Estimated by a model fitted to DFT

compound; method; remark; work of separation [J/m²]
D8m V5Si3 (101) covered by D0a Cu3Al (100); ML-estimated r²SCAN+rVV10; -; 3.44
cubic YMg (100) covered by cubic TmAu (110); ML-estimated r²SCAN+rVV10; -; 2.12
P4/mmm TiAlN2(001) [rock salt (100)] on I4/mmm MoSi2(001); ML-estimated r²SCAN+rVV10; -; 2.51
tetragonal LaOCl (001) covered by cubic Li2Se (110); ML-estimated r²SCAN+rVV10; -; 0.47
hexagonal Cd (0001) covered by trigonal Co2AlSi2 (0001); ML-estimated r²SCAN+rVV10; -; 1.34
Fm-3m Al(111) on Cmc21 K2Se3(010); ML-estimated r²SCAN+rVV10; this method failed a lab check: work of separation; 1.42
monoclinic ZrTe3 (001) covered by body-centered cubic K (100); ML-estimated r²SCAN+rVV10; -; 1.04
V-ended V2AlC (0001)–Ta (110) interface; ML-estimated r²SCAN+rVV10; this method has passed no lab check, and failed one on pairs that react; 5.21